{"compound": "PtSn4/SiGe(001) stack", "method": "ML-r²SCAN", "areal energy density of the interface [J m⁻²]": 0.67}
{"compound": "LaRhPdSn", "space_group": "P-3m1", "method": "ML-r²SCAN", "Drude plasma energy ħΩ_p [eV]": 4.52}
{"compound": "amorphous Si91Al9 oxynitride with 19% N", "method": "ML-HSE", "remark": "a learned potential made the glass", "predicted bandgap with tail states [eV]": 5.08}
{"compound": "Ia-3 Lu2O3(100) on P63mc AlSb(11-20)", "method": "ML-r2SCAN+rVV10 with HSE06 band edges", "valence band offset (Lu2O3 relative to AlSb) [eV]": -3.00}
{"compound": "BaSrIn2", "space_group": "Pmm2", "system": "(122) surface", "method": "an ML model of the study of adsorption in HSE06 (starting from r2SCAN+rVV10's structures)", "HSE06-calculated oxygen adsorption energy ΔE_O [eV]": -1.47}
{"compound": "Li2PuO2Cl4", "space_group": "C2/m", "method": "ML-r²SCAN", "effective hole mass [m0]": 3.05}
{"compound": "a-HfTiLuScOx (Hf:Ti:Lu:Sc = 54:21:19:6)", "method": "ML-r2SCAN+rVV10", "remark": "a learned potential made the glass", "elastic modulus (E) [GPa]": 137}
{"compound": "Hf4VCo3F24", "space_group": "Fmm2", "method": "ML-r2SCAN+U", "effective hole mass [m0]": 42}